Within ML-r2SCAN+rVV10 with HSE06 band edges, orthorhombic Rb2PtS2(001) with a chalcopyrite magnesium germanium arsenide (110) overlayer, lattice match 2 is found to have a hole barrier from MgGeAs2 into Rb2PtS2 of -0.66 eV.

R-3 ZnGeO3(0001) on R-3m AgInO2(01-12), fit 3 was studied in ML-r2SCAN+rVV10 with HSE06 band edges, where its hole barrier from ZnGeO3 into AgInO2 equals -1.41 eV.

cubic holmium oxide (100) with a trigonal silicon nitride (10-10) overlayer was studied in ML-r2SCAN+rVV10 with HSE06 band edges (remark: 4f levels left out), where its hole barrier from Si3N4 into Ho2O3 equals 1.32 eV.

Fm-3m AgCl(110) on P42/mnm FeF2(101) was studied in ML-r2SCAN+rVV10 with HSE06 band edges, where its hole barrier from AgCl into FeF2 equals -0.67 eV.